Machine-learning estimates, not calculations

A nitrogen divacancy in GaN was studied in surrogate DFT-HSE06 (remark: shallow levels aren't counted), where its double donor level (2+/+) above E_v equals 2.4 eV. Within ML-estimated DFT-HSE06, the lithium interstitial next to sulfur on the oxygen site in sapphire (Al2O3) (remark: shallow levels aren't counted) is found to have a double donor level (2+/+) above E_v of 1.32 eV. Rhenium on the hafnium site next to lutetium on the hafnium site in monoclinic HfO2 (P2_1/c, monoclinic) was studied in estimated DFT-HSE06 (remark: shallow levels aren't counted), where its double donor level (2+/+) above E_v equals 2.09 eV. Within ML-predicted DFT-HSE06, titanium on the indium site next to lithium on the indium site in bixbyite In2O3 (remark: shallow levels aren't counted) is found to have a double donor level (2+/+) above E_v of 0.32 eV. Within ML-predicted DFT-HSE06, the carbon interstitial next to tungsten on the hafnium site in ordered Hf0.5Zr0.5O2 (Pc, monoclinic) (long-range-ordered alloy) (remark: shallow levels aren't counted) is found to have a transition level (5-/6-) above E_v of 5.46 eV. Li on Ca's site next to N on F's site in CaF2 (Fm-3m) was studied in ML-predicted DFT-HSE06 (remark: shallow levels aren't counted), where its triple donor level (3+/2+) above E_v equals 0.72 eV. Be on Zr's site next to interstitial Co in monoclinic ZrO2 (P21/c) was studied in ML-DFT-HSE06 (remark: shallow levels aren't counted), where its acceptor level (0/-) above E_v equals 3.32 eV. A vacancy of N next to interstitial Na in wurtzite AlN (P63mc) was studied in ML-estimated DFT-HSE06 (remark: shallow levels aren't counted), where its donor level (+/0) above E_v equals 3.63 eV. Barium on the silicon site next to arsenic on the silicon site in alpha-quartz SiO2 (P3_221, trigonal) was studied in ML-predicted DFT-HSE06 (remark: shallow levels aren't counted), where its double acceptor level (-/2-) above E_v equals 6.35 eV. B on Ga's site next to N on O's site in β-Ga2O3 (C2/m) was studied in ML-predicted DFT-HSE06 (remark: shallow levels aren't counted), where its transition level (5+/4+) above E_v equals 0.88 eV. Within estimated DFT-HSE06, silicon on the lanthanum site next to calcium on the lanthanum site in hexagonal La2O3 (remark: shallow levels aren't counted) is found to have a double donor level (2+/+) above E_v of 0.64 eV. Within ML-estimated DFT-HSE06, the iron interstitial next to a native carbon interstitial in 4H-SiC (remark: shallow levels aren't counted) is found to have an acceptor level (0/-) above E_v of 2.57 eV. Within surrogate DFT-HSE06, antimony on the silicon site next to rhenium on the germanium site in zinc-blende Si0.5Ge0.5 (long-range-ordered alloy) (remark: shallow levels aren't counted) is found to have a double donor level (2+/+) above E_v of 0.59 eV. Within surrogate DFT-HSE06, C on B's site next to Sc on B's site in h-BN (P63/mmc) (remark: shallow levels aren't counted) is found to have an acceptor level (0/-) above E_v of 4.82 eV. Within estimated DFT-HSE06, fluorine on the sulfur site next to cadmium on the tungsten site in 2H-WS2 (P6_3/mmc, hexagonal) (remark: shallow levels aren't counted) is found to have an acceptor level (0/-) above E_v of 0.26 eV. Within ML-DFT-HSE06, the vanadium interstitial next to a substitutional tellurium impurity in Si (remark: shallow levels aren't counted) is found to have a donor level (+/0) above E_v of 1.05 eV.